A fitted model's guesses for known or invented materials

| Formula | Method | Remark | W_sep [J m-2] |
|---|---|---|---|
| double-layer Ti2AsSe2 | ML-r2SCAN+rVV10 | this method failed a lab check | 0.37 |
| double-layer BiSe2O5(OH) | ML-r2SCAN+rVV10 | this method failed a lab check | 0.30 |